{"compound": "(100) SnO₂ surface", "space_group": "P4₂/mnm", "method": "an ML model of the study of adsorption in HSE06+D4 (starting from r2SCAN+rVV10's structures)", "adsorption energy of CO by HSE06+D4 [eV]": -0.6}
{"compound": "(010) Al₂CS surface", "space_group": "Pmc2₁", "system": "from the bulk band edges", "method": "ML-r2SCAN+rVV10", "ionization potential [eV]": 6.0}